Estimates for ideal, clean interfaces

{"compound": "ScB2(0001)/Hf2S(0001) stack", "method": "ML-estimated r2SCAN+rVV10", "work of separation [J/m²]": 7.15}